# Learned estimates of DFT results for real and hypothetical materials

Q: What does ML-DFT (r2SCAN) give for Rh$_2$SnBi (space group P$\bar{6}$m2)?
A: The real dielectric function ε$_1$(633 nm) is -7.0.